Machine-learning estimates, not calculations

{"compound": "YP(100) [Fm-3m]/VIr3(100) [Pm-3m] interface", "method": "surrogate r²SCAN+rVV10", "work of separation [J/m²]": 3.2}
{"compound": "TbHg(111) [Pm-3m]/PtAl(111) [P213] interface", "method": "surrogate r²SCAN+rVV10", "work of separation [J/m²]": 3.4}
{"compound": "TiO2(100) [P42/mnm]/LiCoO2(0001) [R-3m] interface", "method": "surrogate r²SCAN+rVV10", "work of separation [J/m²]": 0.7}
{"compound": "Im-3m Mo(110) on P63/mmc Ti2InN(0001)", "method": "surrogate r²SCAN+rVV10", "work of separation [J/m²]": 5.2}
{"compound": "V2O5(001) [P21/m]/PrCuS2(001) [P21/c] interface", "method": "surrogate r²SCAN+rVV10", "work of separation [J/m²]": 1}
{"compound": "Fd-3m PrPt2(100) on Fm-3m LiF(100)", "method": "surrogate r²SCAN+rVV10", "remark": "this method failed a lab check: work of separation", "work of separation [J/m²]": 0.6}
{"compound": "Cmcm ScGe(001) on Im-3 CoSb3(110)", "method": "surrogate r²SCAN+rVV10", "remark": "this method failed a lab check: work of separation", "work of separation [J/m²]": 1.8}
{"compound": "Cu3Sn(021) [Pmmn]/NdTe(100) [Fm-3m] interface", "method": "surrogate r²SCAN+rVV10", "work of separation [J/m²]": 1.3}
{"compound": "ScB2(0001) [P6/mmm]/RuO2(110) [P42/mnm] interface", "method": "surrogate r²SCAN+rVV10", "work of separation [J/m²]": 5.7}
{"compound": "YCu5(0001) [P6/mmm]/NaMgAs(001) [P4/nmm] interface", "method": "surrogate r²SCAN+rVV10", "remark": "this method failed a lab check: work of separation", "work of separation [J/m²]": 0.9}
{"compound": "LuRh2(111) [Fd-3m]/Mg2Ge(111) [Fm-3m] interface", "method": "surrogate r²SCAN+rVV10", "remark": "this method failed a lab check: work of separation", "work of separation [J/m²]": 2.3}
{"compound": "AlO2H(100) [Pnma]/NaCl(100) [Fm-3m] interface", "method": "surrogate r²SCAN+rVV10", "work of separation [J/m²]": 0.3}